Every entry in this file is a machine-learned estimate of what the listed functional would return, not a calculated or measured result. Some random noise has been added.

The estimated HSE06 prediction for the neutral-pair binding energy (positive when the pair is more stable than its separate neutral parts) of one Mn atom in place of a host B atom paired with the C_N substitutional defect at nearest-neighbour distance in cubic BN is 1.4 eV.
The entry for the Eu/Si(001) heterointerface hosting an extra Cu atom between lattice sites (remark: an idealized interface) records the estimated r2SCAN segregation energy as -3.9 eV.
Within the estimated HSE06 approximation, the neutral-state binding energy for the Zn_Mo substitutional defect and a vacancy left by a missing Mo atom side by side in bulk 2H-MoS2 takes the value 0.6 eV.
Here the pair binding strength (energy by which the neutral pair lies below its separate neutral constituents) for interstitial Mn with Bi on the B sublattice as its nearest neighbour in zinc-blende BAs is given by estimated HSE06 as 0.3 eV.
Our estimated r2SCAN estimate of the relaxed work of separation (impurity left on the energetically preferred surface) for the Cu(111)/rutile-type RuO2(100) stack with 0.20 ML of O between the layers (remark: not checked against measurements) is about 1.6 J/m².
We report the estimated r2SCAN interfacial work of separation (both surfaces relaxed, impurity retained by the one that binds it more strongly) for the Bi(0001)/bixbyite-type Sc2O3(110) interface after the addition of 12.5 atoms of Zr per square nanometre (remark: not checked against measurements) as 1.7 J/m².
The entry for the nearest-neighbour configuration of the Cd-on-Ge substitution and substitutional Be on the Ge site in SiGe (F-43m) records the estimated HSE06 pair stabilization energy (energy saved by combining two neutral defects into a neutral complex) as about 0.6 eV.
For the relaxed work of separation (impurity left on the energetically preferred surface) for Nb(110) in contact with Nb2O5(111) (B-type pentoxide structure) across an interface containing H at a coverage of 1.00 ML (remark: not checked against measurements), the estimated r2SCAN value is 0.8 J/m².
Note on the first-neighbour pair formed by Mo substituting for Al and an interstitial Zn atom in AlAs (F-43m) (remark: all defects neutral): pairwise binding energy with estimated HSE06 is 0.72 eV.
When the Au(001)/aluminium diboride-type ScB2(10-11) interface with 1/2 ML of H (remark: this method has passed no lab check, and failed one on pairs that react) is treated with estimated r2SCAN+rVV10, the relaxed work of separation (cost per unit area of detaching the film, with the impurity on the more favourable face) is 1.6 J/m2.
Result for the Ni_Ga substitutional defect and an extra Al atom between lattice sites in adjacent positions in the β-Ga2O3 lattice, estimated HSE06 level, binding energy (neutral pair relative to its separate neutral parts, positive if bound): 1.9 eV.
Entry for a pair of adjacent defects in hexagonal La2O3 comprising Cu at an interstitial site and a vacant La site: estimated HSE06 pair binding energy (energy of the isolated neutral defects minus that of the neutral pair) = 5.7 eV.
The predicted relaxed separation work (lower of the values for leaving the impurity on the film or on the substrate) for the TiAl(101)/Al-ended Ti2AlN(0001) (211 MAX structure) junction incorporating 1.2e15 Al atoms per square centimetre (remark: this method has passed no lab check, and failed one on pairs that react), using estimated r2SCAN+rVV10, is 2.23 J/m².
In this work, the defect-pair binding energy (all species neutral, positive for attraction) for the Ni_Ge substitutional defect adjacent to Pt occupying one Ge site in SiGe, ordered as zinc blende (the real alloy is random) at the estimated HSE06 level is about 0.3 eV.
With the estimated r2SCAN functional, the best-site segregation energy for the Mo_i defect placed at the amorphous Al0.9Mg0.1O1.45-on-SiGe(001) interface (remark: an idealized interface; a learned potential made the glass) works out to -0.58 eV.
Going by estimated HSE06, the interstitial trapping energy for the Li_i defect attached to a cluster of three Mg substituted next to a vacancy in Si (Fd-3m) (remark: all defects neutral) should be about 1.1 eV.
According to estimated HSE06, the stepwise interstitial binding energy for a complex of one vacancy and three Al on adjoining lattice sites in silicon after capturing Cl at an interstitial site (remark: all defects neutral) equals about 5.2 eV.
The entry for one Cl atom in an interstitial position in the interfacial region of CoSi2/Ge(110) (remark: an idealized interface) records the estimated r2SCAN segregation energy (energy change on moving the dopant from inside the semiconductor to its most stable interface site) as -2.0 eV.
